{"compound": "dilithium peroxide (Li2O2)", "space_group": "P-62m, hexagonal", "system": "calculated at 300 K", "method": "ML-r2SCAN", "heat capacity weighted anharmonic linewidth percent of frequency": 4.9}
{"compound": "Bi2NiO5", "space_group": "P1", "system": "at 300 K", "method": "ML-r²SCAN+U", "heat capacity weighted anharmonic linewidth percent of frequency": 3.7}
{"compound": "barium titanium nitride BaTiN2", "space_group": "P2_1/c, monoclinic", "system": "calculated at 300 K", "method": "ML-r2SCAN", "heat capacity weighted anharmonic linewidth percent of frequency": 2.0}
{"compound": "Np2CN3", "space_group": "C2/c", "system": "at 300 K", "method": "ML-r²SCAN+U+rVV10", "heat capacity weighted anharmonic linewidth percent of frequency": 1.6}
{"compound": "lithium samarium sulfide LiSmS2", "space_group": "R-3m, rhombohedral", "system": "calculated at 300 K", "method": "ML-r²SCAN+rVV10", "heat capacity weighted anharmonic linewidth percent of frequency": 6.3}
{"compound": "GeMgS7Y3", "space_group": "P6_3, hexagonal", "system": "calculated at 300 K", "method": "ML-r2SCAN", "heat capacity weighted anharmonic linewidth percent of frequency": 2.3}
{"compound": "Y2ZrTeO8", "space_group": "Cmmm", "system": "at 300 K", "method": "ML-r²SCAN+U", "heat capacity weighted anharmonic linewidth percent of frequency": 1.5}
{"compound": "CrOSe2Y", "space_group": "C2/m, monoclinic", "system": "calculated at 300 K", "method": "ML-r2SCAN", "heat capacity weighted anharmonic linewidth percent of frequency": 1.2}
{"compound": "gadolinium nickel scandium oxide GdNi2ScO6", "space_group": "R3, rhombohedral", "system": "calculated at 300 K", "method": "ML-r²SCAN+U", "heat capacity weighted anharmonic linewidth percent of frequency": 2.0}
{"compound": "Ge4Mn3N11Sr3", "space_group": "P-3, trigonal", "system": "calculated at 300 K", "method": "ML-r2SCAN", "heat capacity weighted anharmonic linewidth percent of frequency": 2.0}
{"compound": "LiMg4RhF12", "space_group": "Cmm2", "system": "at 300 K", "method": "ML-r2SCAN", "heat capacity weighted anharmonic linewidth percent of frequency": 2.2}
{"compound": "francium terbium bromide Fr3Tb2Br9", "space_group": "P-1, triclinic", "system": "calculated at 300 K", "method": "ML-r²SCAN+rVV10", "heat capacity weighted anharmonic linewidth percent of frequency": 6.6}
{"compound": "cobalt dibromide (CoBr2)", "space_group": "R-3m, rhombohedral", "system": "calculated at 300 K", "method": "ML-r²SCAN+U+rVV10", "heat capacity weighted anharmonic linewidth percent of frequency": 2.7}
{"compound": "SrCaV2O7", "space_group": "P21/c", "system": "at 300 K", "method": "ML-r2SCAN", "heat capacity weighted anharmonic linewidth percent of frequency": 3.8}
{"compound": "Ba2O10Ta2Te", "space_group": "Pbca, orthorhombic", "system": "calculated at 300 K", "method": "ML-r2SCAN", "heat capacity weighted anharmonic linewidth percent of frequency": 2.1}
{"compound": "In2MoO5", "space_group": "C2/m", "system": "at 300 K", "method": "ML-r2SCAN", "heat capacity weighted anharmonic linewidth percent of frequency": 3.1}
{"compound": "LiNNb4O9", "space_group": "P-1, triclinic", "system": "calculated at 300 K", "method": "ML-r2SCAN", "heat capacity weighted anharmonic linewidth percent of frequency": 2.9}
{"compound": "NbNiIn intermetallic", "space_group": "F-43m, cubic", "system": "calculated at 300 K", "method": "ML-r2SCAN", "heat capacity weighted anharmonic linewidth percent of frequency": 0.5}
{"compound": "BeS", "space_group": "P42/mnm", "system": "at 300 K", "method": "ML-r²SCAN+rVV10", "heat capacity weighted anharmonic linewidth percent of frequency": 0.4}
{"compound": "Al2CaCdGe3HLaO13", "space_group": "P2_1/m, monoclinic", "system": "calculated at 300 K", "method": "ML-r2SCAN", "heat capacity weighted anharmonic linewidth percent of frequency": 2.9}
{"compound": "sodium lithium selenide NaLiSe", "space_group": "P4/nmm, tetragonal", "system": "calculated at 300 K", "method": "ML-r2SCAN", "heat capacity weighted anharmonic linewidth percent of frequency": 2.9}
{"compound": "zinc indium chromium oxide ZnInCrO4", "space_group": "Imma, orthorhombic", "system": "calculated at 300 K", "method": "ML-r²SCAN+U", "heat capacity weighted anharmonic linewidth percent of frequency": 1.1}
{"compound": "barium tantalum gallium oxide Ba16Ta4Ga2O29", "space_group": "I4/m, tetragonal", "system": "calculated at 300 K", "method": "ML-r2SCAN", "heat capacity weighted anharmonic linewidth percent of frequency": 3.7}
{"compound": "C16H12FeO2Se", "space_group": "P-1, triclinic", "system": "calculated at 300 K", "method": "ML-r2SCAN", "heat capacity weighted anharmonic linewidth percent of frequency": 3.9}